# Estimates from a network trained on simulations

ML-r2SCAN with hybrid band edges gives amorphous Mg0.8Ba0.2O1 on Ge7Sn (remark: a learned potential made the glass; this method failed a lab check) a conduction-band offset ΔEc (barrier for electrons) of 2.86 eV.